Rough figures, taken from calculations and perturbed at random

monoclinic HfO2, Ba on Hf's site next to Ba on Hf's site by approximate HSE06 (remark: a lower state of Ba_Hf–Ba_Hf(+1) may be missing) → ε(+1/0) measured down from the conduction band edge 5.28 eV